According to ML-r²SCAN+D3, a-S₀.₅₉Ge₀.₂₁As₀.₁₄Ga₀.₀₆ (remark: a learned potential made the glass) has a formation energy per atom of -0.26 eV/atom.
At the ML-r²SCAN+D3 level, amorphous Si14As6Se80 (remark: a learned potential made the glass) shows a formation energy per atom of -0.13 eV/atom.
According to ML-r²SCAN, a-Si₀.₃₉Y₀.₃₈Sc₀.₁₃Al₀.₁O₁.₇ (remark: a learned potential made the glass) has a formation energy per atom of -3.39 eV/atom.
According to ML-r²SCAN+D3, a-S₀.₅₁As₀.₁₆Ge₀.₁₄Ga₀.₁₁Te₀.₀₈ (remark: a learned potential made the glass) has a formation energy per atom of -0.28 eV/atom.